ML estimates for materials that may not exist (not simulated directly)

K(110) on Ni2Si(100) (Co2Si structure) by ML-r2SCAN+rVV10 (remark: this method failed a lab check) -> work of separation W_sep 1.24 J m-2
Ir(001) on Mo-ended Mo2B(001) (CuAl2 structure) by ML-r2SCAN+rVV10 (remark: this method failed a lab check) -> work of separation W_sep 6.39 J m-2
Ir(001)/BaF2(111) by ML-r2SCAN+rVV10 (remark: this method failed a lab check) -> work of separation W_sep 0.66 J m-2
Ca(111) on SrVO3(110) (cubic perovskite structure) by ML-r2SCAN+rVV10 (remark: this method failed a lab check) -> work of separation W_sep 2.23 J m-2
Sb(0001)/OsO2(110) by ML-r2SCAN+rVV10 (remark: this method failed a lab check) -> work of separation W_sep 1.28 J m-2
Zn(0001) on ZnTiO3(0001) (ilmenite structure) by ML-r2SCAN+rVV10 (remark: this method failed a lab check) -> work of separation W_sep 0.81 J m-2
Ta(110)/YOF(0001) by ML-r2SCAN+rVV10 (remark: this method failed a lab check) -> work of separation W_sep 0.60 J m-2
Nb(110)/TaN-terminated tungsten carbide-structured TaN(10−11) by ML-r2SCAN+rVV10 (remark: this method failed a lab check) -> work of separation W_sep 4.02 J m-2
Na(110)/VC(001) by ML-r2SCAN+rVV10 (remark: this method failed a lab check) -> work of separation W_sep 1.09 J m-2
V(110)/KBr(110) by ML-r2SCAN+rVV10 (remark: this method failed a lab check) -> work of separation W_sep 0.66 J m-2
Pt3Sn(111)/CoSi(110) by ML-r2SCAN+rVV10 (remark: this method failed a lab check) -> work of separation W_sep 3.06 J m-2
Nb(110) on Sc-ended ScB2(11−21) (aluminium diboride structure) by ML-r2SCAN+rVV10 (remark: this method failed a lab check) -> work of separation W_sep 2.94 J m-2
Cd(0001)/HfC(110) by ML-r2SCAN+rVV10 (remark: this method failed a lab check) -> work of separation W_sep 2.47 J m-2
Sr(111)/SrO(110) by ML-r2SCAN+rVV10 (remark: this method failed a lab check) -> work of separation W_sep 1.19 J m-2
Tl(0001)/N-terminated Ti3AlN(001) by ML-r2SCAN+rVV10 (remark: this method failed a lab check) -> work of separation W_sep 1.23 J m-2
Nb(110)/LaGaO3(010) by ML-r2SCAN+rVV10 (remark: this method failed a lab check) -> work of separation W_sep 3.21 J m-2
Pd(001) on V-ended V3Si(111) (A15 structure) by ML-r2SCAN+rVV10 (remark: this method failed a lab check) -> work of separation W_sep 4.92 J m-2
Ni(111)/CaF2(110) by ML-r2SCAN+rVV10 (remark: this method failed a lab check) -> work of separation W_sep 0.60 J m-2
Pd(111) on GaPO4(01−12) (berlinite structure) by ML-r2SCAN+rVV10 (remark: this method failed a lab check) -> work of separation W_sep 0.91 J m-2
Cu(111)/Sr-terminated SrZrO3(010) by ML-r2SCAN+rVV10 (remark: this method failed a lab check) -> work of separation W_sep 0.93 J m-2
Cu(001) on KTaO3(110) (cubic perovskite structure) by ML-r2SCAN+rVV10 (remark: this method failed a lab check) -> work of separation W_sep 0.92 J m-2
Ag(001) on V2O5(001) (shcherbinaite structure) by ML-r2SCAN+rVV10 (remark: this method failed a lab check) -> work of separation W_sep 0.88 J m-2
Al(001)/WO3(010) by ML-r2SCAN+rVV10 (remark: this method failed a lab check) -> work of separation W_sep 1.49 J m-2
Zn(0001)/MgF2(100) by ML-r2SCAN+rVV10 (remark: this method failed a lab check) -> work of separation W_sep 0.24 J m-2
Mg(0001)/CeO2(111) by ML-r2SCAN+rVV10 (remark: this method failed a lab check) -> work of separation W_sep 1.69 J m-2
Tl(0001) on Li3PO4(110) (lithiophosphate structure) by ML-r2SCAN+rVV10 (remark: this method failed a lab check) -> work of separation W_sep 0.29 J m-2
Mo(110)/diamond-structured C(110) by ML-r2SCAN+rVV10 (remark: this method failed a lab check) -> work of separation W_sep 5.64 J m-2
Ta(110)/CoSi2(111) by ML-r2SCAN+rVV10 (remark: this method failed a lab check) -> work of separation W_sep 4.54 J m-2
Sb(0001)/ZrC(001) by ML-r2SCAN+rVV10 (remark: this method failed a lab check) -> work of separation W_sep 0.77 J m-2
Pb(001)/CeO2(111) by ML-r2SCAN+rVV10 (remark: this method failed a lab check) -> work of separation W_sep 0.60 J m-2
Cr(110)/Mg2SiO4(100) by ML-r2SCAN+rVV10 (remark: this method failed a lab check) -> work of separation W_sep 1.17 J m-2
CuZn(110)/Si-terminated La2SiO5(010) by ML-r2SCAN+rVV10 (remark: this method failed a lab check) -> work of separation W_sep 0.76 J m-2